Machine-learning estimates, not calculations

estimated HSE06 predicts that the first-neighbour pair formed by the C_i defect and a single Zn vacancy in wurtzite ZnO has a complex binding energy, v_Zn(-2) + C_i(+1) → v_Zn–C_i(-1) of 3 eV.

ML-estimated HSE06 predicts that manganese in place of one aluminum atom next to a Zn_Al substitution in wurtzite AlN (remark: shallow levels aren't counted) has an energy of the -1/-2 transition above the valence band top of 3.01 eV.

ML-predicted HSE06 gives the C_Si-Sr_Si complex in α-quartz SiO2 (space group P3221) a binding energy for all-neutral constituents of 1.93 eV.

ML-estimated r2SCAN predicts that Ge in interstitial configuration with charge +2 in bixbyite In2O3 has a migration enthalpy of 1.27 eV.